The (10-1) surface of PtCu2Au3 [C2/m] was studied in ML-DFT (r2SCAN), where its specific surface energy equals 1.25 J/m^2. Within ML-DFT (r2SCAN), As in Cu at 400 K is found to have a grain boundary segregation free energy of -0.64 eV.